Surrogate-model predictions

At the surrogate r2SCAN+rVV10 level, trigonal titanium disulfide (0001) with a rhombohedral yttrium oxyfluoride (0001) overlayer shows a work of separation per unit area of 0.32 J/m². According to surrogate r2SCAN+rVV10, Fm-3m Co2MnSi(111) on Pm-3m LaCd(110) has a work of separation per unit area of 3.12 J/m². At the surrogate r2SCAN+rVV10 level, cubic zirconia (110) with a cubic YIr2 (100) overlayer (remark: this method failed a lab check: work of separation) shows a work of separation per unit area of 2.2 J/m². At the surrogate r2SCAN+rVV10 level, Fm-3m Ni(111) on I-42m Cu2ZnSiTe4(110) (remark: this method failed a lab check: work of separation) shows a work of separation per unit area of 1.23 J/m². According to surrogate r2SCAN+rVV10, P63/mmc Dy(10-10) on I4/mmm Gd2BiO2(001) has a work of separation per unit area of 2.57 J/m². According to surrogate r2SCAN+rVV10, trigonal zirconium diselenide (0001) with a rhombohedral aluminum carbide (0001) overlayer has a work of separation per unit area of 0.44 J/m². At the surrogate r2SCAN+rVV10 level, t-HfO2 (001) with an orthorhombic platinum silicide (011) overlayer (remark: this method failed a lab check: work of separation) shows a work of separation per unit area of 1.42 J/m². At the surrogate r2SCAN+rVV10 level, B2 YbIn (100) with a NaCl-type thorium monoselenide (100) overlayer shows a work of separation per unit area of 1.29 J/m². According to surrogate r2SCAN+rVV10, Cmcm NiB(010) on Pm-3m YbIn(100) has a work of separation per unit area of 2.51 J/m². At the surrogate r2SCAN+rVV10 level, cubic pyrochlore calcium pyroniobate (110) with a cubic potassium chloride (110) overlayer shows a work of separation per unit area of 0.43 J/m². At the surrogate r2SCAN+rVV10 level, Sr(111) on Li2CO3(001) (zabuyelite structure) (remark: this method failed a lab check: a work of adhesion's change between two substrates) shows an interface separation energy of 0.52 J/m². At the surrogate r2SCAN+rVV10 level, fluorite-type PtIn2 (110) with a tetragonal Zr2Ni (110) overlayer shows a work of separation per unit area of 2.88 J/m². According to surrogate r2SCAN+rVV10, Pbcn W2C(010) on I4/m Nb5Se4(110) has a work of separation per unit area of 2.77 J/m². At the surrogate r2SCAN+rVV10 level, indium (101) on niobium monoboride (111) (CrB structure) (remark: this method has passed no lab check, and failed one on pairs that react) shows an interface separation energy of 2.33 J/m². At the surrogate r2SCAN+rVV10 level, tetragonal barium ditelluride (112) with a cubic nickel monoaluminide (111) overlayer (remark: this method failed a lab check: work of separation) shows a work of separation per unit area of 1.39 J/m². According to surrogate r2SCAN+rVV10, fcc copper (111) with a tetragonal titanium diantimonide (112) overlayer has a work of separation per unit area of 2.14 J/m². At the surrogate r2SCAN+rVV10 level, rhombohedral strontium cyanamide (11-20) with a Mn5Si3-type Y5Si3 (10-10) overlayer (remark: this method failed a lab check: work of separation) shows a work of separation per unit area of 1.13 J/m². At the surrogate r2SCAN+rVV10 level, Fd-3m HfW2(111) on Fm-3m Li2O(111) (remark: this method failed a lab check: work of separation) shows a work of separation per unit area of 1.76 J/m². According to surrogate r2SCAN+rVV10, triclinic HZO (001) [baddeleyite (001)] with an orthorhombic strontium carbonate (101) overlayer has a work of separation per unit area of 1.04 J/m². At the surrogate r2SCAN+rVV10 level, cubic lithium sulfide (110) with a tetragonal gold(I) iodide (001) overlayer shows a work of separation per unit area of 0.21 J/m². According to surrogate r2SCAN+rVV10, cubic calcium selenide (100) with a trigonal SrZn2As2 (10-11) overlayer has a work of separation per unit area of 0.78 J/m². According to surrogate r2SCAN+rVV10, cubic rubidium oxide (111) with a hexagonal terbium (0001) overlayer (remark: this method failed a lab check: work of separation) has a work of separation per unit area of 0.87 J/m². According to surrogate r2SCAN+rVV10, cubic rubidium iodide (100) with a cubic hafnium carbide (100) overlayer (remark: this method failed a lab check: work of separation) has a work of separation per unit area of 0.34 J/m². At the surrogate r2SCAN+rVV10 level, tetragonal tin dioxide (110) with a L21 Co2MnGe (111) overlayer (remark: this method failed a lab check: work of separation) shows a work of separation per unit area of 1.95 J/m². At the surrogate r2SCAN+rVV10 level, tetragonal BaNb7O9 (001) with a tetragonal BaNb4O6 (100) overlayer shows a work of separation per unit area of 3.22 J/m². At the surrogate r2SCAN+rVV10 level, tetragonal Rb2CaH4 (001) with an orthorhombic platinum dioxide (100) overlayer shows a work of separation per unit area of 0.52 J/m². At the surrogate r2SCAN+rVV10 level, cadmium (0001) on molybdenum disilicide (101) (molybdenum disilicide structure) (remark: this method has passed no lab check, and failed one on pairs that react) shows an interface separation energy of 1.5 J/m². According to surrogate r2SCAN+rVV10, orthorhombic strontium pyroniobate (010) with a tetragonal thulium oxyiodide (001) overlayer has a work of separation per unit area of 0.3 J/m². At the surrogate r2SCAN+rVV10 level, R-3m B13C2(0001) on Pnma Pd3B(010) shows a work of separation per unit area of 3.54 J/m². At the surrogate r2SCAN+rVV10 level, rhombohedral perovskite LaCuO3 (01-12) with a cubic Laves phase NdPt2 (100) overlayer shows a work of separation per unit area of 5.52 J/m². According to surrogate r2SCAN+rVV10, rhombohedral barium titanate (11-20) with a hexagonal InGaO3 (11-20) overlayer has a work of separation per unit area of 1.45 J/m². According to surrogate r2SCAN+rVV10, Fm-3m LaMg3(110) on I-42d AgInTe2(110) (remark: this method failed a lab check: work of separation) has a work of separation per unit area of 1.4 J/m².